Estimated by a model fitted to DFT

cubic SrHg(110)/hexagonal CuScO2(11-20) by ML-estimated r2SCAN+rVV10 (remark: this method failed a lab check: work of separation) -> separation work 1.5 J/m²
Au(001) deposited on C40-structured VSi2(11−21) by ML-estimated r2SCAN+rVV10 (remark: this method has passed no lab check, and failed one on pairs that react) -> ideal work of separation (W_sep) 2.72 J/m²
hexagonal AlN(10-10)/orthorhombic Sr2Si(100) by ML-estimated r2SCAN+rVV10 -> separation work 1.4 J/m²
A15 Nb3Te(110)/cubic FeRh(111) by ML-estimated r2SCAN+rVV10 -> separation work 4.73 J/m²
orthorhombic Gd3NbO7(010)/tetragonal SrMoO4(001) by ML-estimated r2SCAN+rVV10 -> separation work 1.05 J/m²
tetragonal Co2B(110)/hexagonal TaB2(0001) by ML-estimated r2SCAN+rVV10 -> separation work 5.38 J/m²
FeB-type TiB(101)/cubic Fe(110) by ML-estimated r2SCAN+rVV10 -> separation work 4.49 J/m²
orthorhombic CrB(111)/monoclinic NbAs2(001) by ML-estimated r2SCAN+rVV10 -> separation work 3.45 J/m²
3C-Ag(100)/cubic Cs2TeCl6(100) by ML-estimated r2SCAN+rVV10 (remark: this method failed a lab check: work of separation) -> separation work 0.27 J/m²
hexagonal TiB2(10-12)/inverse perovskite Ti3InN(110) by ML-estimated r2SCAN+rVV10 -> separation work 4.62 J/m²
cubic BeSe(110)/cubic Rb2PbCl6(110) by ML-estimated r2SCAN+rVV10 -> separation work 0.39 J/m²
Pnma LaGaO3(110) on Cmc21 Si2N2O(100) by ML-estimated r2SCAN+rVV10 -> separation work 2.68 J/m²